# Neural-network predictions for known or invented materials

When the RbLuSe₂ (0001)/Si₂CN₄ (100) heterojunction is calculated with ML-r2SCAN+rVV10 with HSE06 band edges, the valence-band offset (film minus the substrate) is 3.86 eV.
When monoclinic Zn₂ZrMo₄N₈ in No. 13 is calculated with ML-DFT (r2SCAN), the modulus of rigidity (G) is 130 GPa.
When an AuMo/a-SiO₂ gate stack is calculated with ML-DFT (r2SCAN) (remark: a learned potential made the glass; this method failed a lab check), the effective work function of the metal on the dielectric is 4.39 eV.
When non-crystalline Ge₂₆S₄₅Te₂₉ is calculated with ML-r2SCAN+rVV10 (remark: a learned potential made the glass), the Young's modulus of elasticity is 18.0 GPa.